AlRhO3 [R-3], (0001) surface / ML-DFT-r2SCAN / E_surf 1.6 J/m^2
TaSbTe2O11 [#36] / ML-DFT-HSE06 / high-frequency dielectric constant 4.0
CVO3 [#161] / ML-r2SCAN, quasi-harmonic to first order / r²SCAN orientation-averaged coefficient of linear thermal expansion at 300 K 7 ppm/K
amorphous Hf63Si23Ba14 oxide / ML-r2SCAN+rVV10 (remark: a learned potential made the glass) / E 99 GPa